Machine-learning estimates, not calculations

Calculations on Ni3N(10-11) with a Ta2Ni(110) overlayer with ML-r2SCAN+rVV10 yield a work of separation of 5.5 J/m².
Calculations on TlBr(110) with a CaI2(0001) overlayer with ML-r2SCAN+rVV10 yield a work of separation of 0.2 J/m².